Estimates from a network trained on simulations for real and hypothetical materials (not calculations).

ML-r²SCAN+rVV10 run on amorphous Zr–Al–O–N (25.7 at.% Zr, 12.1 at.% Al, 47.2 at.% O and 14.9 at.% N) (remark: a learned potential made the glass) finished: density = 4.9 g/cc